Estimates, from a fitted model

ML-estimated energy gap [eV]
GaP₀.₄₈Sb₀.₅₂: 1.44
K₀.₉Li₀.₁Br: 7.03
Cu₃NaSe₄Ti: 1.79
Br₄InNaO₁₂: 4.82
Ca₀.₈Ba₀.₂Mo₆S₈: 0.60
EuZnCl5: 3.49
AgSe: 0.82
Pb₀.₉₅Sr₀.₀₅S: 0.56
AgHgIO: 2.27
K₀.₉₅Cs₀.₀₅GeCl₃: 3.89
Bi₈CsRbSe₁₃: 0.52
V2Zn2.7Mg0.3O8 (Cmce): 2.93
N₂NiSr₂ (I4/mmm): 1.15
K₀.₉₅Cs₀.₀₅CeGeSe₄: 2.06
Dy₀.₀₄Ba₀.₉₆B₆ (Pm-3m): 2.24
MoSe₀.₀₂Te₁.₉₈: 0.92
Cl₆LaNa₃: 6.49
CdGeSe₄Sr: 2.45
Cs₂AgBiBr₁.₅₉I₄.₄₁: 1.99
CsGaZnTe3: 1.79
Fe₆Si₄Te₁₇: 0.40
Rb₀.₂₅K₁.₇₅PdCl₄: 1.87
Ga₁.₅Cu₁.₅S₁.₅: 1.73
RbEuSiS4: 1.77
BiBaSe: 0.37
Eu₂S₀.₀₂O₀.₉₈I₂: 1.97
NaAsW2O8: 3.64
F₄MgNa₂: 10.63
Nd₁.₇La₀.₃HfS₅: 1.63
W₀.₉₈Cr₀.₀₂O₂: 0.99
O₉Sr₃Ta₂Zn: 4.47
Ba2BiPSe6: 1.58